Formula & Space group & Method & Wavelength (dip in reflectance) [nm] \\
\hline
tetragonal MgAl$_2$Bi & P4/mmm & ML-r2SCAN & 589 \\
hexagonal BiPdPtAuO & P6$_3$/mmc & ML-r2SCAN & 593 \\
rhombohedral LaPd$_3$H$_6$ & R3 & ML-r2SCAN & 525 \\
orthorhombic CaPdAl & Pbcm & ML-r2SCAN & 521 \\
rhombohedral Sc$_4$Ni$_3$Sn$_4$ & R3 & ML-r2SCAN & 493 \\
BaMg2Hg9 & I41/amd & ML-r2SCAN & 536 \\
tetragonal ScMgRu & I4mm & ML-r2SCAN & 469 \\
orthorhombic Ta$_6$Ga$_5$Sb & Immm & ML-r2SCAN & 467 \\
rhombohedral CaLu$_2$Ti$_3$Ge$_2$N$_7$ & R3 & ML-r2SCAN & 492 \\
cubic Nb$_3$V$_2$Fe$_9$Cu$_3$Sn$_3$ & F-43m & ML-r2SCAN & 494 \\
monoclinic Zn$_5$Si$_6$Al & C2/m & ML-r2SCAN & 608 \\
Bi3AsSe2 & Immm & ML-r2SCAN & 683 \\